Estimates, from a fitted model

Columns: ML-estimated energy gap [electron volts]; ML-estimated highest phonon frequency [THz]; ML-estimated volume per atom [Å³]; ML-estimated enthalpy of formation from the elements [eV/atom]
MnTl4I6 is 2.7, 3.80, 38, -0.69
Eu2GdNbO6 (P21/c) is 1.8, 21.4, 14.2, -3.40
Sr2NiO2Ag2Te2 is 1.0, 12.9, 19.8, -1.38
In0.15Ga0.85N is 2.8, 21.6, 12.0, -0.61
Sr2Ba0.15Pb0.85MnO6 is 1.7, 20.7, 12.9, -2.32
Ru0.335Ir0.335Se2 is 0.77, 8.59, 19.8, -0.42
In0.83Ga0.17N is 1.2, 19.5, 14.6, -0.18
Re2H8CdO12 is 3.8, 78.6, 11.5, -1.24
FeSiN2 is 2.0, 28.5, 10.4, -0.78
InSb2Se4F is 1.3, 8.37, 25, -0.67
Eu2Zn0.94Sr0.06Ge2S6O is 2.4, 17.4, 23, -1.48
Na2TeMoO6 is 3.8, 27.8, 14.6, -1.85
Rb1.88Cs0.12SiS3 is 3.7, 18.9, 30, -1.35
BrH2RbSn is 3.7, 43.9, 26, -0.64
Ba2Zn0.65CrNi0.35O6 is 1.7, 25.4, 14.1, -2.44
CsNbS5 is 1.9, 15.9, 27, -0.92
Cd4Co0.0045Ni0.0005SnTe6 is 1.0, 5.49, 33, -0.40
Bi0.99Cr0.01F3 is 3.9, 15.0, 13.1, -2.36
MgPrKS3 is 3.4, 9.82, 26, -1.95
Na2V2PdO7 is 1.7, 27.1, 13.6, -2.09
InAg0.64Te2Cu0.36 is 0.9, 5.31, 32, -0.31
B4H2O9Sr2 is 6.4, 78.6, 10.2, -2.66
Br2O3 is 3.0, 23.2, 17.9, -0.04
Cu1.22Ni0.78O is 1.4, 16.2, 11.3, -0.68
TlH3OCl3 is 3.8, 72.7, 18.2, -0.91
Cd0.96Hg0.04Se is 1.5, 5.79, 28, -0.71
LiFe0.98Co0.02C4N4 is 4.4, 66.1, 15.6, 0.07
Mg4V2Se6O21 is 3.0, 28.5, 12.9, -1.78
Ba1.75Sr0.25BNbO6 is 3.6, 39.3, 14.3, -3.14
MnW0.73Mo0.27O4 is 2.5, 27.1, 11.9, -2.19
Y2SeBr4 is 3.3, 7.11, 32, -2.15
monoclinic Ce7O5F11 (C2) is 3.3, 13.7, 15.2, -4.19